Estimates, from a fitted model

# ML-estimated c-axis length [Angstrom]; ML-estimated Young modulus [GPa]; ML-estimated total thermal conductivity [W/(cm K)]; ML-estimated atomic volume [Å³]; ML-estimated Vickers hardness H_V [GPa]
SrFe2As1.6P0.4Sn0.015 (No. 139): 13.30 102 0.0269 18.48 4.07
Sm2NiAl4Sn2 (No. 139): 18.51 93 0.201 20.9 3.60
Na2Zn3SiAs4 (No. 164): 9.63 59 0.0205 21.2 3.50
Sr6CoAs5 (No. 193): 10.21 66 0.0122 28.6 3.39
Sr2Bi3(AsO)2 (I4/mmm): 15.96 57 0.0217 25.3 2.22
HfCuN2 (No. 166): 13.43 210 0.110 11.83 9.2
TbGa8Cu4 (No. 191): 6.90 144 0.291 15.41 6.2
SnP2Se6 (No. 146): 18.26 28.8 0.0140 26.1 1.25
Pd7Co3 (No. 186): 8.54 176 0.71 13.81 1.91
LaNdIr10 (No. 191): 6.97 235 0.151 17.50 5.9
CsCuF3 (No. 194): 8.40 40.7 0.0115 17.22 2.08
YbBa2As2 (P-3m1): 9.50 54 0.0113 32.9 2.55
KH3C3SCl2O3 (I41/a): 10.38 15.0 0.0109 15.19 1.12
LiNaO3Zn2 (No. 136): 6.98 103 0.0367 11.47 4.19
V2Ga0.91Al0.9Ge0.1 (P63/mmc): 8.21 202 0.057 14.38 5.5
K3WClO4 (No. 129): 6.77 32.0 0.0133 20.8 1.30
La2CoCuO6 (No. 167): 13.78 138 0.0355 11.52 7.6
Zn0.96Ni0.04O (P63mc): 6.79 116 0.208 11.95 4.85
NiCdC4(SN)4 (I-4): 7.83 22.9 0.0225 19.24 2.26
Nb3SiS6 (P63/mcm): 12.69 127 0.0389 18.72 5.6
SbF (No. 123): 6.66 35.9 0.217 21.1 1.52
Lu2Cu2N (No. 187): 8.40 149 0.278 15.83 7.5
KTa(PO4)2 (No. 148): 14.01 61 0.0299 14.70 5.2
Rb2FeNiO4 (No. 166): 16.12 62 0.0266 16.56 3.62
Dy0.9Ho0.1TlNi (No. 189): 4.417 92 0.101 20.3 3.39
LuB2Rh3 (No. 191): 2.884 297 0.242 12.76 14.3
HoGe2Ru2 (I4/mmm): 10.04 154 0.201 17.36 4.96
K6NiTe4 (No. 186): 10.77 20.6 0.0087 38.1 0.97
Re0.81W0.19B2 (No. 194): 10.09 639 0.63 9.04 31.5
Zn0.65Ge1.07Sb0.597As1.393Te5 (No. 164): 20.03 52 0.0062 28.2 0.97
Rb4Mn2PdBr12 (No. 141): 11.77 20.4 0.0067 31.4 0.91
RbLa(MoO4)2 (No. 88): 13.56 68 0.0247 15.61 3.42